PdHg (101) on a SrBi$_2$Ta$_2$O$_9$ (100) substrate by ML-r2SCAN+rVV10 → interfacial dipole -0.82 eV
Pt$_2$Si (100) on a trigonal La$_2$O$_3$ (0001) substrate by ML-r2SCAN+rVV10 → interfacial dipole 1.81 eV
YSi (001) on a Ge (110) substrate by ML-r2SCAN+rVV10 → interfacial dipole -1.58 eV
KPrO$_2$ (0001) on a Gd$_3$NbO$_7$ (111) substrate by ML-r2SCAN+rVV10 → interfacial dipole -2.95 eV
Zr$_3$O (10$\bar{1}$1) on a tetragonal ZrO$_2$ (001) substrate by ML-r2SCAN+rVV10 → interfacial dipole -0.90 eV
PbTi$_3$O$_7$ (101) on a La$_3$TaO$_7$ (110) substrate by ML-r2SCAN+rVV10 → interfacial dipole 1.55 eV
Co$_2$Si (100) on a CuAlTe$_2$ (001) substrate by ML-r2SCAN+rVV10 → interfacial dipole -1.41 eV
ScPtSb (110) on an AlGaAs$_2$ (112) [zincblende (110)] substrate by ML-r2SCAN+rVV10 → interfacial dipole -0.37 eV
La$_2$Hf$_2$O$_7$ (110) on a BiS$_2$ (10$\bar{1}$) substrate by ML-r2SCAN+rVV10 → interfacial dipole -1.07 eV
HfS$_2$ (0001) on a MoSe$_2$ (0001) substrate, fit 2 by ML-r2SCAN+rVV10 → interfacial dipole 0.16 eV
P-3m1 SrZn2As2(10-11) on Pm-3m CsPbBr3(100) by ML-r2SCAN+rVV10 → interfacial dipole -0.13 eV
Pnma PrScO3(101) on P3121 Te(10-10) by ML-r2SCAN+rVV10 → interfacial dipole -1.11 eV
InP (110) on an AlGa$_3$N$_4$ (010) [wurtzite (11-20)] substrate by ML-r2SCAN+rVV10 → interfacial dipole 0.11 eV
Fd-3m Ti2C(111) on P-4m2 InGaAs2(100) [zincblende (110)] by ML-r2SCAN+rVV10 → interfacial dipole 0.45 eV
Lu$_2$Ti$_2$O$_7$ (100) on an Ag$_2$ZnSnS$_4$ (001) substrate by ML-r2SCAN+rVV10 → interfacial dipole 0.11 eV
TlInSe$_2$ (211) on a CdCl$_2$ (0001) substrate by ML-r2SCAN+rVV10 → interfacial dipole 0.19 eV
R-3 MgTiO3(10-14) on F-43m CuCl(110) by ML-r2SCAN+rVV10 → interfacial dipole -0.51 eV
HoAs (100) on a KMgF$_3$ (100) substrate, fit 2 by ML-r2SCAN+rVV10 → interfacial dipole 1.15 eV
HoMg (110) on a La$_2$SiO$_5$ (100) substrate by ML-r2SCAN+rVV10 → interfacial dipole 2.74 eV
La$_2$SiO$_5$ (010) on a Ge$_3$N$_4$ (10$\bar{1}$0) substrate by ML-r2SCAN+rVV10 → interfacial dipole -1.05 eV
NiSi$_2$ (110) on a Cd$_2$GeAs$_4$ (001) substrate by ML-r2SCAN+rVV10 → interfacial dipole 0.15 eV
Nb$_3$B$_4$ (001) on a ZnO (10$\bar{1}$0) substrate by ML-r2SCAN+rVV10 → interfacial dipole -0.43 eV
R-3m KPrS2(10-14) on Fd-3m ZnAl2O4(100) by ML-r2SCAN+rVV10 → interfacial dipole -1.82 eV
SrAgP (0001) on a Cu$_3$TaS$_4$ (110) substrate by ML-r2SCAN+rVV10 → interfacial dipole -1.62 eV
Cr (110) on an InGaO$_3$ (10$\bar{1}$0) substrate, fit 3 by ML-r2SCAN+rVV10 → interfacial dipole 0.79 eV
Zr (0001) on a SrSi$_6$N$_8$ (110) substrate, fit 2 by ML-r2SCAN+rVV10 → interfacial dipole 0.61 eV
NaCl (110) on a CaCN$_2$ (01$\bar{1}$2) substrate by ML-r2SCAN+rVV10 → interfacial dipole 0.11 eV
ZrTe$_3$ (10$\bar{1}$) on a CuSbS$_2$ (001) substrate by ML-r2SCAN+rVV10 → interfacial dipole -0.04 eV
ZrS (001) on a hexagonal MoTe$_2$ (0001) substrate, fit 2 by ML-r2SCAN+rVV10 → interfacial dipole -0.64 eV
TbZn (110) on a PbBr$_2$ (100) substrate by ML-r2SCAN+rVV10 → interfacial dipole -1.48 eV
Sn (101) on a Sc$_2$O$_2$S (0001) substrate by ML-r2SCAN+rVV10 → interfacial dipole 0.48 eV
CaZrO$_3$ (100) on a GeSe (100) substrate by ML-r2SCAN+rVV10 → interfacial dipole -0.74 eV